Surrogate-model predictions

ML-estimated r2SCAN+rVV10 predicts that Fm-3m ThO2(110) on Pnma La2TiO5(100) has a work of separation of 1.6 J/m².
ML-estimated r2SCAN+rVV10 predicts that cuprite Cu2O (110) with a monoclinic InTaO4 (110) overlayer has a work of separation of 1.2 J/m².
ML-estimated r2SCAN+rVV10 gives P4/mmm TiAl(001) on I4/mmm TiAl3(101) a work of separation of 3.8 J/m².
ML-estimated r2SCAN+rVV10 predicts that body-centered cubic K (110) with a face-centered cubic Rh (100) overlayer has a work of separation of 1.3 J/m².
ML-estimated r2SCAN+rVV10 predicts that columbite-type CaNb2O6 (100) with a cubic ZnS (110) overlayer has a work of separation of 0.5 J/m².
ML-estimated r2SCAN+rVV10 gives monoclinic LaNbO4 (110) with an orthorhombic Cu2CdGeS4 (010) overlayer a work of separation of 0.6 J/m².
ML-estimated r2SCAN+rVV10 gives P41212 Ti5Si4(001) on Pnma NiSi(011) a work of separation of 3.4 J/m².
ML-estimated r2SCAN+rVV10 predicts that hexagonal Cd (10-10) with a hexagonal Hf (0001) overlayer has a work of separation of 2.8 J/m².
ML-estimated r2SCAN+rVV10 predicts that P63/mmc Nb2GaC(0001) on Fm-3m NaF(100) (remark: this method failed a lab check: work of separation) has a work of separation of 0.4 J/m².
ML-estimated r2SCAN+rVV10 gives cubic Ir (110) with a rhombohedral Ni3C (10-14) overlayer a work of separation of 5.4 J/m².
ML-estimated r2SCAN+rVV10 predicts that CsCl-type PrMg (100) with a tetragonal VNi3 (001) overlayer has a work of separation of 3.3 J/m².
ML-estimated r2SCAN+rVV10 gives hexagonal Ti (10-11) with an orthorhombic Hf3AlN (001) overlayer a work of separation of 4 J/m².